ML estimates for real and hypothetical materials.

crystal & method & remark & work of separation [J/m^2] \\
\hline
P4/mmm CuAu(001) on I4/mmm MoSi2(001) & ML-r²SCAN+rVV10 & this method failed a lab check & 3.7 \\
TiW (100) (Fd-3m) [bcc (100)] deposited on BSb2 (101) (Pnnm) & ML-r²SCAN+rVV10 & this method failed a lab check & 3.2 \\
I41/amd Sn(110) on P63/mcm Zr5Ge3(10-10) & ML-r²SCAN+rVV10 & this method failed a lab check & 2.8 \\
YSi2 (11-20) (P6/mmm) deposited on GaAs (110) (F-43m) & ML-r²SCAN+rVV10 & this method failed a lab check & 0.9 \\
MgSb2O6 (001) (P4_2/mnm) deposited on YOF (01-12) (R-3m), fit 2 & ML-r²SCAN+rVV10 & this method failed a lab check & 1.5 \\
ZrSi2 (001) (Cmcm) deposited on GaP (111)A (F-43m), fit 3 & ML-r²SCAN+rVV10 & this method failed a lab check & 1.7 \\
TaB (111) (Cmcm) deposited on K2S (111) (Fm-3m) & ML-r²SCAN+rVV10 & this method failed a lab check & 0.7 \\
P63/mmc ZrNi3(0001) on Im-3m W(100) & ML-r²SCAN+rVV10 & this method failed a lab check & 4.9 \\
LuPd (110) (Pm-3m) deposited on Mo2N (101) (I4_1/amd) & ML-r²SCAN+rVV10 & this method failed a lab check & 3.6 \\
PbBi2S4 (001) (Pnma) deposited on KCl (100) (Fm-3m) & ML-r²SCAN+rVV10 & this method failed a lab check & 0.3 \\
AuSn (0001) (P6_3/mmc) deposited on Cs2S (100) (Pnma) & ML-r²SCAN+rVV10 & this method failed a lab check & 0.7 \\
Ru (0001) (P6_3/mmc) deposited on SrMg2Sb2 (0001) (P-3m1) & ML-r²SCAN+rVV10 & this method failed a lab check & 2.1 \\